Values estimated by a neural network for real and hypothetical materials (not first-principles results)

Task: estimate the ML-r2SCAN+rVV10 result for RaYAgSe3 (space group P21/m) (at 300 K).
Answer: v_median of heat-carrying phonons 1.7 km/s

Task: estimate the ML-r2SCAN+rVV10 result for V6IBr2Cl9 (space group C2/m) (at 300 K).
Answer: v_median of heat-carrying phonons 2.0 km/s